Surrogate-model predictions for materials that may not exist:

With ML-DFT-r2SCAN, we obtain for GaIr4AgP in P4/mmm an unscreened intraband plasma energy of 5.50 eV.
With ML-r²SCAN+rVV10, we obtain for Bi2La2I in P63/mmc an unscreened intraband plasma energy of 2.43 eV.
With ML-r²SCAN+rVV10, we obtain for SnMn6TeS8 in P2/m an unscreened intraband plasma energy of 2.00 eV.
Calculations on Au3Ge11 in Immm with ML-DFT-r2SCAN yield an unscreened intraband plasma energy of 4.82 eV.
Calculations on InMn3Ni2 in P63/mmc with ML-DFT-r2SCAN yield an unscreened intraband plasma energy of 3.91 eV.
With ML-DFT-r2SCAN, we obtain for CuPd5Sc6 in Cmmm an unscreened intraband plasma energy of 5.71 eV.
Calculations on Hf3Mg4 in Pnnm with ML-DFT-r2SCAN yield an unscreened intraband plasma energy of 3.02 eV.
With ML-DFT-r2SCAN, we obtain for RuNiZrSc in Pmmm an unscreened intraband plasma energy of 5.05 eV.
With ML-DFT-r2SCAN, we obtain for Hg2CdSe3 in Imm2 an unscreened intraband plasma energy of 1.74 eV.
With ML-DFT-r2SCAN, we obtain for ZnCu3Y in I4mm an unscreened intraband plasma energy of 5.90 eV.
With ML-DFT-r2SCAN, we obtain for SrNiRhSnAs in P4/nmm an unscreened intraband plasma energy of 4.08 eV.
Calculations on Hf4Zr8SiF in R-3m with ML-DFT-r2SCAN yield an unscreened intraband plasma energy of 2.50 eV.
Calculations on Rh2IrCo2Hf7Ba3 in P3m1 with ML-DFT-r2SCAN yield an unscreened intraband plasma energy of 2.56 eV.
With ML-DFT-r2SCAN, we obtain for NiPtRhMg in F-43m an unscreened intraband plasma energy of 5.38 eV.
Calculations on AuMgLaGe2 in P4/mbm with ML-DFT-r2SCAN yield an unscreened intraband plasma energy of 3.34 eV.
Calculations on NiHf2C in R-3m with ML-DFT-r2SCAN yield an unscreened intraband plasma energy of 3.91 eV.